CaZnSi2P4 in #147, scandium at the zinc position (ScZn)
functional: ML-r²SCAN with HSE06 band edges
remark: further charges may be stable
(0/−) charge transition level above the VBM: 1.58 eV

Sc2Mo3N6 in #193, nitrogen vacancy defect (VN)
functional: ML-HSE06 hybrid DFT
remark: further charges may be stable
(0/−) charge transition level above the VBM: 0.34 eV